According to ML-r2SCAN+rVV10, Rb4BF3 in Cmcm has a bulk elastic modulus of 17.1 GPa.

At the ML-HSE06 level, a substitutional C impurity at the As site (C_{As}) in SnBeAsP in I2_12_12_1 (remark: further charges may be stable) shows an acceptor ionization energy (0/−) of 0.02 eV.

At the ML-r2SCAN+rVV10 level, Na6Ca6BeO10 in R-3m shows an estimated band gap of 3.91 eV.

At the ML-r2SCAN level, Al4Hf2Ca3O13 in P4/mmm (remark: without LO-TO splitting) shows a highest-frequency Γ mode without LO–TO splitting of 903 1/cm.

According to ML-r2SCAN+rVV10, the (100) Ca4P2S surface in I-42d has an ionization potential of 4.05 eV.

According to ML-r2SCAN, NiRh3Zr4 in Pm has an elastic shear modulus of 37.3 GPa.

According to ML-r2SCAN, MoVHf2Si2C in Cm has a plasma energy of 2.91 eV.

At the ML-r2SCAN level, Re2ScO6 in P2_1/c shows an E_f of -2.27 eV/atom.

According to ML-r2SCAN+rVV10 with HSE06 band edges, the Cu(001)/SiO2(0001) (quartz structure) interface has a Schottky barrier to the conduction band of 2.31 eV.

At the ML-r2SCAN level, a neutral O vacancy defect (Va_{O}) in VCo2LiO6 in Cmc2_1 (O-rich regime) shows a formation energy of 3.32 eV.

According to ML-r2SCAN, Ti4CdS8 in P321 has a ρ(300 K) of 115 μΩ·cm.

At the ML-r2SCAN+rVV10 level, ordered Sn0.75Si0.25S2 in P-4m2 (temperature: 300) shows a r2SCAN-BTE orientationally averaged lattice thermal conductivity at room temperature in the isotopically pure limit of 9.6 W m-1 K-1.